Machine-learning estimates, not calculations

We ran ML-estimated HSE06 on Li on Ga's site next to Sc on In's site in InGaZnO4 in P2/m (an ordered alloy) and found that its binding energy of the neutral pair is 0.11 eV.

We ran ML-predicted r2SCAN on Ga in interstitial configuration in charge state +3 in LiTaO3 in R3c (rhombohedral) and found that its kinetic barrier to long-range diffusion is 1.93 eV.

When Br on O's site next to interstitial Na in HfO2 in Pca21 is calculated with ML-predicted HSE06, the pair binding energy at total charge -2 is 0.62 eV.

We ran ML-estimated r2SCAN on the interstitial B atom with charge +3 in orthorhombic YF3 and found that its diffusion barrier is 0.99 eV.

When substitutional sodium on the aluminum sublattice paired with zinc at an aluminum site in α-Al2O3 is calculated with ML-HSE06, the binding energy for Na_Al(0) + Zn_Al(0) → Na_Al–Zn_Al(0) is 0.68 eV.

When the first-neighbour pair formed by one Sn atom in place of a host Ga atom and a single Co interstitial in wurtzite GaN is calculated with estimated HSE06, the binding energy when E_F lies at mid-gap is -0.54 eV.

When substitutional Sn on the Zn site and the Ge_Zn substitutional defect side by side in wurtzite ZnO is calculated with ML-HSE06, the defect-pair binding energy for Ge_Zn(+1) + Sn_Zn(+1) → Ge_Zn–Sn_Zn(+2) is 0.19 eV.

When Te on Si's site next to interstitial vanadium (V, which isn't a vacancy) in diamond cubic Si in Fd-3m is calculated with estimated HSE06 hybrid DFT (remark: shallow levels aren't counted), the transition level above valence band (+1/0) is 1.05 eV.

When interstitial I diffusion in Ga2O3 in C2/m (β-phase, charge +1) is calculated with ML-estimated r2SCAN, the migration barrier is 0.3 eV.

When the Ag_In-V_In complex in bixbyite In2O3 is calculated with ML-HSE06 (remark: shallow levels aren't counted), the transition level above valence band (0/-1) is 1.51 eV.

When a nearest-neighbor pair of P in place of one Mo atom and substitutional O on the S sublattice in molybdenite (MoS2) in P63/mmc is calculated with surrogate HSE06, the binding energy of the -1 complex is 0.21 eV.

We ran estimated HSE06 on arsenic on the carbon site paired with zinc on the carbon site in diamond and found that its binding energy of the -1 complex is 1.85 eV.

When a single Mn interstitial paired with one Ag atom in place of a host C atom at nearest-neighbour distance in 4H-SiC is calculated with estimated HSE06, the defect-pair binding energy for Ag_C(-1) + Mn_i(+1) → Ag_C–Mn_i(0) is 2.65 eV.

We ran ML-HSE06 on In on the Mg sublattice in the first coordination shell of the H interstitial in MgO in Fm-3m and found that its binding energy associated with In_Mg(+1) + H_i(+1) → In_Mg–H_i(+2) is -0.49 eV.

We ran estimated HSE06 on Pd_i in charge state +1 in Y2O3 in Ia-3 (bixbyite) and found that its migration barrier is 0.95 eV.

We ran ML-estimated HSE06 on B on Al's site next to interstitial Cl in wurtzite AlN in P63mc and found that its energy lowering upon pairing, B_Al(0) + Cl_i(0) → B_Al–Cl_i(0) is 1.39 eV.